Properties predicted by machine learning for materials that may not exist:

compound; symmetry; method; phonon free energy at 100 K [meV atom⁻¹]
MgZnNiCl6; P-31c; ML-DFT (r2SCAN); 30.7
K2Li(NH2)3; P-1; ML-DFT (r2SCAN); 168.5
EuAgB; P63/mmc; ML-DFT (r2SCAN); 31.3
Pr2ZnRhO6; P63/mmc; ML-DFT (r2SCAN); 54.4
SrCu3Mo4O12; P-6m2; ML-DFT (r2SCAN); 64.0
LiBaN; P213; ML-DFT (r2SCAN); 44.1
Mg3ZnSn3Rh6Au; P-3; ML-DFT (r2SCAN); 25.4
Ba7CdSb2P2; Cmc21; ML-DFT (r2SCAN); 5.5